Rough figures, taken from calculations and perturbed at random

compound  symmetry  case  functional  remark  result
baddeleyite-type HfO2  -  C_O-V_O complex  approximate HSE06  C_O–v_O(+8) may not be converged; the host may rearrange around C_O(+6); C_O(+6) may not be converged  pair binding energy (C_O(+6) + v_O(+2) → C_O–v_O(+8)) -3.19 eV
Si  Fd-3m  Ga on Si moving with a neighbouring V_Si [-1], diamond-cubic, unpaired electrons: 2  approximate r2SCAN  -  migration barrier (in all three dimensions) 1.7 eV
wurtzite GaN  -  Ca_Ga-Li_Ga complex  approximate HSE06  the host may rearrange around Ca_Ga–Li_Ga(0)  binding energy (positive if they attract) (between neutral defects) 1.92 eV
wurtzite AlN  -  first-neighbour pair formed by Zr on the Al sublattice and Be at a site normally held by Al  approximate HSE06  -  binding energy of the complex formed via Be_Al(-1) + Zr_Al(+1) → Be_Al–Zr_Al(0) 0.74 eV
rutile TiO2  -  Br(i)(+1)  approximate HSE06  -  long-range migration barrier (in all three dimensions) 0.83 eV
Sc2O3  Ia-3  interstitially diffusing Hf in charge state +2, bixbyite, unpaired electrons: 2  approximate r2SCAN  -  migration energy (in all three dimensions) 2.65 eV
monoclinic ZrO2  -  Al_Zr-Ge_Zr pair  approximate HSE06  the host may rearrange around Al_Zr–Ge_Zr(+1)  binding energy (positive if they attract) (Al_Zr(0) + Ge_Zr(+1) → Al_Zr–Ge_Zr(+1)) 0.25 eV
α-Al2O3  -  substitutional zinc on the aluminum sublattice next to a H_i interstitial  approximate HSE06  -  binding energy associated with Zn_Al(-1) + H_i(+1) → Zn_Al–H_i(0) 0.68 eV